# Output of a DFT surrogate

Compound, Symmetry, Method, Remark, Result
amorphous Zn92Al8 oxide, -, ML-r2SCAN+rVV10, a learned potential made the glass, E_form -1.69 eV atom⁻¹
In3Te63Se34 glass (at.%), -, ML-r2SCAN+rVV10, a learned potential made the glass, E_form 0.06 eV atom⁻¹
C3H7NO4, Pna21, ML-r²SCAN, -, direction-averaged coefficient of linear thermal expansion (CLTE) at 300 K 21.2 ppm/K
Ru(Br) alloy at 900 K, -, ML-r²SCAN, -, grain-boundary segregation free energy ΔG_seg -1.53 eV